tetragonal KBaNpS4(211) surface (I4mm, No. 107)
functional: ML-r²SCAN+rVV10
ionization potential: 4.62 eV

triclinic Bi2Sc4O9(001) surface (P1, No. 1)
functional: ML-r2SCAN meta-GGA
ionization potential: 4.87 eV

tetragonal GaOBr(001) surface (P4/nmm, No. 129)
functional: ML-DFT-LDA
ionization potential: 7.21 eV

GeNb2O7 (C2/c), (11-1) surface
functional: ML-r²SCAN+rVV10
ionization potential: 8.00 eV

monoclinic LiTl2GaF6(010) surface (Pm, No. 6)
functional: ML-r2SCAN meta-GGA
ionization potential: 7.01 eV

monoclinic OsSbF(100) surface (P2_1/c, No. 14)
functional: ML-r²SCAN+rVV10
ionization potential: 5.28 eV

orthorhombic Sm2ZrS5(210) surface (Pnma, No. 62)
functional: ML-r2SCAN meta-GGA
remark: 4f levels left out
ionization potential: 5.79 eV

NiSnO3 (R-3), (10-17) surface
functional: ML-r2SCAN meta-GGA
ionization potential: 6.05 eV